Machine-learning estimates, not calculations

| Compound | Space group | System | Theory | Remark | Transition level for +3/+2 relative to the VBM [eV] |
|---|---|---|---|---|---|
| monoclinic HfO2 | P21/c | Nb atom occupying a Hf site paired with a Cu atom at an interstitial site | ML-estimated HSE06 | shallow levels aren't counted | 2.08 |